Task: estimate the ML-r2SCAN meta-GGA result for orthorhombic Mg2BeO3 (Pmn2_1) (remark: without LO-TO splitting).
Answer: highest zone-center phonon 818 cm⁻¹

Q: What does ML-r²SCANh give for monoclinic antimony tetroxide (C2/c) (remark: without LO-TO splitting)?
A: The highest zone-center phonon is 814 cm⁻¹.

Q: What does ML-r2SCAN meta-GGA give for monoclinic SnSi5O12 (C2) (remark: without LO-TO splitting)?
A: The highest zone-center phonon is 1212 cm⁻¹.

Q: What does ML-r2SCAN meta-GGA give for orthorhombic ZnSc2S4 (Imma) (remark: without LO-TO splitting)?
A: The highest zone-center phonon is 382 cm⁻¹.

Task: estimate the ML-HSE06 hybrid DFT result for triclinic La2HfTaO7Cl (P-1) (remark: without LO-TO splitting).
Answer: highest zone-center phonon 850 cm⁻¹

Q: What does ML-HSE06 hybrid DFT give for monoclinic plutonyl sulfate (C2/m) (remark: without LO-TO splitting)?
A: The highest zone-center phonon is 1249 cm⁻¹.

Task: estimate the ML-r²SCAN+U result for pyrochlore Tm2Mn2O7 (remark: without LO-TO splitting).
Answer: highest zone-center phonon 724 cm⁻¹

Q: What does ML-r²SCAN+U give for Sn3O4 (I41/amd) (remark: without LO-TO splitting)?
A: The highest zone-center phonon is 629 cm⁻¹.

Q: What does ML-r2SCAN meta-GGA give for rhombohedral InNiO3 (R-3) (remark: without LO-TO splitting)?
A: The highest zone-center phonon is 614 cm⁻¹.

Q: What does ML-r2SCAN meta-GGA give for AlSn3Sb2F17 (P4bm) (remark: without LO-TO splitting)?
A: The highest zone-center phonon is 663 cm⁻¹.

Task: estimate the ML-r2SCAN meta-GGA result for monoclinic CaMg11Rh (C2/m) (remark: without LO-TO splitting).
Answer: highest zone-center phonon 317 cm⁻¹

Task: estimate the ML-r2SCAN meta-GGA result for AgSeCN (C2/c) (remark: without LO-TO splitting).
Answer: highest zone-center phonon 2204 cm⁻¹

Task: estimate the ML-r2SCAN meta-GGA result for Rb3MgH5 (I4/mcm) (remark: without LO-TO splitting).
Answer: highest zone-center phonon 1373 cm⁻¹

Q: What does ML-r2SCAN meta-GGA give for triclinic V4O5(AsO4)2 (P1) (remark: without LO-TO splitting)?
A: The highest zone-center phonon is 990 cm⁻¹.

Q: What does ML-r²SCAN+rVV10 give for C12H4B2Br2Cl4 (C2/c) (remark: without LO-TO splitting)?
A: The highest zone-center phonon is 2791 cm⁻¹.

Task: estimate the ML-r2SCAN meta-GGA result for tetragonal Ra4Ti3O10 (I4/mmm) (remark: without LO-TO splitting).
Answer: highest zone-center phonon 621 cm⁻¹